Values estimated by a neural network for possibly hypothetical materials (not simulated directly):

Within ML-HSE06 hybrid DFT, BaTa2V2O11 [R-3m] is found to have an optical permittivity ε_opt of 3.82.
monolayer MoSSe (Se side down) on PdBi2 was studied in ML-r²SCAN+rVV10 with HSE06 band edges (remark: this method failed a lab check), where its Schottky barrier Φn equals 0.51 eV.
amorphous Si27.3B7.3O65.5 was studied in ML-r²SCAN with HSE06's shift (remark: a learned potential made the glass; this method failed a lab check), where its predicted Tauc gap equals 8.22 eV.
Within ML-r2SCAN meta-GGA, LuSc3BiTe3 [I4/mmm] is found to have an intrinsic resistivity at 300 K of 40.4 uOhm cm.
Within ML-r2SCAN meta-GGA, amorphous NiGeB (atomic ratio Ni:Ge:B = 52:9:39) (remark: a learned potential made the glass) is found to have a formation energy relative to the pure elements of -0.10 eV per atom.
CsRbLi11Al3Te9Se2 [P4mm] was studied in ML-r²SCAN+rVV10, where its hole effective mass equals 0.91 m₀.
Within ML-r2SCAN meta-GGA, La4Sm3Y4Sc3Se2 [P4/mmm] is found to have a ΔHf of -0.46 eV per atom.
Within ML-r2SCAN meta-GGA, a neutral V_Ga center in MnCrGa [P4/nmm] (Ga-rich) is found to have a formation enthalpy of 1.56 eV.
Within ML-RPBE, LaGd4SbIrOs2(001) [P-1] is found to have a hydrogen adsorption energy calculated with the RPBE functional of -0.65 eV.
Within ML-HSE06 + SOC, the InGaAs (In fraction 0.875)–AlSb heterointerface, pseudomorphic on In0.875Ga0.125As(001) (remark: this method failed a lab check) is found to have a barrier height for electrons going from the first layer to the second layer of 1.27 eV.
amorphous Si–Y–Al–O–N (28.3 at.% Si, 5.3 at.% Y, 1.8 at.% Al, 59.5 at.% O and 5.2 at.% N) was studied in ML-HSE06 hybrid DFT (remark: a learned potential made the glass), where its predicted band gap including tail states equals 5.16 eV.
Within ML-r²SCAN+rVV10, Cmc21 Sr2Nb2O7(010) on top of F-43m ZnSe(110) (remark: this method failed a lab check) is found to have an ideal work of separation of 0.67 J/m².
Within ML-r2SCAN meta-GGA, the (110) surface of Ti2Pd3 [C2/m] is found to have an E_vac − EF of 4.16 eV.
Sc2Zr2CBi2 [I4/mmm] was studied in ML-r2SCAN meta-GGA, where its ΔHf equals -0.71 eV per atom.
Within ML-r2SCAN meta-GGA, a neutral V_S center in Ca3ScS4 [Pmmm] (S-rich) is found to have a formation enthalpy of 5.17 eV.
amorphous Zn45In32W18Sn5 oxide was studied in ML-r²SCAN with HSE06's shift (remark: a learned potential made the glass; this method failed a lab check), where its predicted Tauc gap equals 3.23 eV.